Neural-network predictions (not calculations)

When a (001)-oriented surface of PoTeSe (space group No. 19) is calculated with ML-r2SCAN, the VBM depth below vacuum is 5.31 eV. When ZnNiRuO4 (space group No. 44) is calculated with ML-HSE06, the estimated band gap E_g is 1.46 eV. We ran ML-r2SCAN on a (0001)-oriented surface of YCuGe (space group No. 194) and found that its surface formation energy is 1.62 J/m2. We ran ML-r2SCAN on Ba2AuWO6 (space group No. 12) and found that its CBM effective mass is 1.95 m₀. When AuCa on amorphous ZrO2 is calculated with ML-r2SCAN (remark: a learned potential made the glass; this method failed a lab check), the gate electrode EWF is 3.57 eV. We ran ML-HSE06 on the point defect Br_{P} in SrAgP (space group No. 194) (remark: further charges may be stable) and found that its (0/-) CTL above the VBM is 0.99 eV. We ran ML-r²SCAN+rVV10 on amorphous Al56Bi44 oxide (remark: a learned potential made the glass) and found that its elastic modulus (E) is 80 GPa. We ran ML-r2SCAN on ZnTi(BO3)2 (space group No. 148) (remark: without LO-TO splitting) and found that its highest-frequency Γ mode without LO–TO splitting is 1215 1/cm. We ran ML-r²SCAN+rVV10 on a-Ge40Te16S44 (remark: a learned potential made the glass) and found that its mass per unit volume is 3.82 g/cm³. When R-3m TlBiS2(01-12) on P42/mnm TiO2(110) is calculated with ML-r²SCAN+rVV10 with HSE06 band edges, the valence-band offset (TlBiS2 minus TiO2) is 2.60 eV. We ran ML-r2SCAN on Cu6In (space group No. 225) and found that its formation energy is 0.04 eV/atom. When SrTl2Sb (space group No. 99) is calculated with ML-r²SCAN+rVV10, the estimated band gap E_g is 0.00 eV.